Predictions of a model fitted to DFT (not calculations):

* GdSi2 on 3C-SiC(001): ML-r²SCAN interface energy 1.55 J/m²
* glassy Si22.8Ta9.8O62N5.4: an ML model of a learned potential density 3.75 g/cm³
* ordered Zn0.5Hg0.5Sn4Se5 (space group P-1): ML-HSE estimated band gap 0.93 eV
* YPd4Au8 (space group I4/mmm): ML-r²SCAN estimated band gap 0.00 eV
* ordered LaPt2Ga0.5Al1.5 (space group P-4m2): ML-PBEsol+SOC resistivity at 300 K 54 μΩ cm
* Zn0.375Cd0.625Se/Al0.8125Ga0.1875P0.25Sb0.75 heterojunction on InP(001): ML-HSE06+SOC (remark: this method failed a lab check) electron barrier from the first layer into the second 0.84 eV
* alpha-magnesium arsenide(110) slab, from the bulk band edges: ML-r²SCAN ionization potential 5.05 eV
* monolayer MoSSe (Se side down) on CoSi2(111): ML-r2SCAN+rVV10 unrelaxed work of separation 0.39 J/m²
* Ca2Os3O8 (space group R-3m): ML-r²SCAN estimated band gap 0.23 eV
* Hf6PS2 (space group P-62m): ML-r²SCAN bulk modulus 154 GPa
* Al2TeSe2 (space group I4_1md): ML-r²SCAN electronic permittivity 5.37
* Fm-3m BaS(100) on R-3 Y6WO12(11-20): ML-r2SCAN+rVV10 with HSE06 band edges valence offset (film less substrate) 1.13 eV
* glassy arsenic-antimony-selenium (16 at.% As, 12 at.% Sb and 72 at.% Se): ML-r2SCAN+rVV10 (remark: a learned potential made the glass) density 4.63 g/cm³
* La0.5Bi0.5AlO3/KTaO3 heterojunction on GdScO3(001): an ML model of a dielectric-dependent hybrid+SOC (remark: this method failed a lab check) hole barrier from the first layer into the second 0.36 eV
* PbZr0.25Ti0.75O3/CaSnO3 on SrTiO3(001): an ML model of a dielectric-dependent hybrid+SOC (remark: this method failed a lab check) hole barrier from the first layer into the second 1.88 eV
* amorphous Si73P19Sr8 oxide: ML-r2SCAN+rVV10 (remark: a learned potential made the glass) Young's modulus 58 GPa